# Neural-network predictions for materials that may not exist (not calculations)

ML-r²SCAN predicts that Na8SbAsH2 [P1] has a clamped-ion permittivity ε∞ computed with the r2SCAN functional of 5.7.

ML-r²SCAN gives Sc as a dilute alloying solute in hafnium [P63/mmc] a ΔH_sol (elemental solute reference) of 0.0 eV.

ML-r²SCAN+rVV10 gives Mg4As2Se [Fd-3m] (remark: without LO-TO splitting) a top zone-centre optical mode of 335 cm-1.

ML-r²SCAN gives Ba5Ga18Si12Ag10 [I-4m2] a predicted energy band gap of 0.0 eV.

ML-r²SCAN+rVV10 gives Ge as a dilute alloying solute in arsenic [P63/mmc] a ΔH_sol (elemental solute reference) of 0.2 eV.

ML-r²SCAN gives a NbGa3/silicon(111) stack, with Li segregation an interface energy per unit area of 0.9 J m-2.

ML-r²SCAN gives ErHf2SbPRh [I4/mmm] a shear modulus G of 55 GPa.

ML-r²SCAN+rVV10 predicts that a rhodium(001)/gallium phosphate (01−12) stack (remark: this method failed a lab check) has a work of interfacial separation per unit area of 1.2 J m-2.

ML-r²SCAN gives Rb2NaMnC6O6 [P21/c] (remark: without LO-TO splitting) a top zone-centre optical mode of 1993 cm-1.

ML-r²SCAN+rVV10 with HSE06 band edges predicts that copper gallium oxide (01-12)/gold(III) oxide (110) has a valence band offset ΔEv (positive if lower in Au2O3) of 0.3 eV.

ML-r²SCAN+rVV10 with HSE06 band edges gives a holmium monotelluride (100)/Mg4Ta2O9(0001) Schottky contact (remark: this method failed a lab check; 4f levels left out) a φBn of 1.3 eV.

ML-r²SCAN+rVV10 gives amorphous Al66Co34 oxide (remark: a learned potential made the glass) a ΔEf of -2.8 eV atom⁻¹.